At the ML-HSE06 level, Zn_Ba in Ba₃CdHg₂Se₆ in P4̄m2 (remark: further charges may be stable) shows a donor ionization energy (1+/0) of 1.36 eV. According to ML-HSE06, F_O in La₃YO₆ in R3̄ (remark: further charges may be stable) has a donor ionization energy (1+/0) of 0.38 eV. According to ML-HSE06, Sc on Sr's site in SrSe in Fm-3m (remark: further charges may be stable) has a donor ionization energy (1+/0) of 0.35 eV. According to ML-r2SCAN with HSE06 band edges, Si_Al in Ag₂Al₂SeS₃ in C2 (remark: further charges may be stable) has a donor ionization energy (1+/0) of 0.21 eV. At the ML-HSE06 level, Ru on Mg's site in Mg4Te3S in Pmn21 (remark: further charges may be stable) shows a donor ionization energy (1+/0) of 2.38 eV. At the ML-DD-RSH-CAM level, Al on Zn's site in AgZnInSe3 in Cm (remark: further charges may be stable) shows a donor ionization energy (1+/0) of 0.07 eV. At the ML-HSE06 level, interstitial Sb in Ag5SbS4 in Cmc21 (remark: further charges may be stable) shows a donor ionization energy (1+/0) of 0.61 eV. At the ML-r2SCAN with HSE06 band edges level, Se_F in NH₄CsF₂ in Pnma (remark: further charges may be stable) shows a donor ionization energy (1+/0) of 4.38 eV. At the ML-DD-RSH-CAM level, Mg_Ga in ZnGa₄As₄S in R3m (remark: further charges may be stable) shows a donor ionization energy (1+/0) of 1.75 eV. According to ML-DD-RSH-CAM, In_Cd in Cd₄BeSe₅ in I4̄ (remark: further charges may be stable) has a donor ionization energy (1+/0) of 0.07 eV. According to ML-r2SCAN with HSE06 band edges, Tm_Ca in Ca₂ZnO₃ in Cmc2₁ (remark: further charges may be stable; 4f levels left out) has a donor ionization energy (1+/0) of 0.07 eV. According to ML-r2SCAN with HSE06 band edges, Sbᵢ in BSb in F4̄3m (remark: further charges may be stable) has a donor ionization energy (1+/0) of 0.93 eV.